Predictions of a model fitted to DFT (not simulated directly)

ML-r2SCAN+rVV10 predicts that HgCd3Te4 (I-42m) has a cohesive energy of 2.3 eV per atom.

ML-r2SCAN predicts that the (110) surface of monoclinic DyMoO4F (C2/m, monoclinic) has a height of occupied surface states above the valence-band maximum (VBM) of 0.43 eV.